MgZnSiTe4 (space group I-4) by ML-r2SCAN+rVV10 => lattice vibrational free energy at 1000 K -450 meV atom⁻¹
AgAlSi<sub>2</sub>As<sub>4</sub> (space group I-4) by ML-r2SCAN+rVV10 => lattice vibrational free energy at 1000 K -348 meV atom⁻¹
HgRe<sub>2</sub>O<sub>8</sub> (space group C2/m) by ML-r2SCAN+U+rVV10 => lattice vibrational free energy at 1000 K -276 meV atom⁻¹
RbBiSiO<sub>5</sub> (space group Pna2<sub>1</sub>) by ML-DFT-r2SCAN => lattice vibrational free energy at 1000 K -240 meV atom⁻¹